{"formula": "BiAsS2", "sg": "Pnma", "case": "Bi on S's site, in the growth that favours it most", "xc": "ML-r2SCAN+rVV10 with HSE06 band edges", "remark": "further charges may be stable", "formation energy with the Fermi level at midgap [eV]": 1.23}